According to ML-r2SCAN+rVV10, monoclinic Ta2Cu3AsS11 [P2_1/c, #14] has a cohesion energy of 4.44 eV per atom. At the ML-DFT (r2SCAN) level, tetragonal Pt2PdCa5 [I4/mcm, #140] shows a cohesion energy of 3.98 eV per atom. According to ML-DFT (r2SCAN), cubic Cr4GaAgSe8 [F-43m, #216] has a cohesion energy of 3.63 eV per atom. According to ML-DFT (r2SCAN), Nb3Ru8Sn5 [Cmmm] has a cohesion energy of 5.67 eV per atom. According to ML-DFT (r2SCAN), tetragonal Pd9MgSe2 [P4/mmm, #123] has a cohesion energy of 3.88 eV per atom. At the ML-r2SCAN+rVV10 level, hexagonal PPd7Se7S3 [P6_3/m, #176] shows a cohesion energy of 3.79 eV per atom. According to ML-r2SCAN+rVV10, Ba10Se3S2I4Br2 [R3m] has a cohesion energy of 4.29 eV per atom. According to ML-DFT (r2SCAN), monoclinic ZnPt3Pd4 [C2/m, #12] has a cohesion energy of 4.56 eV per atom.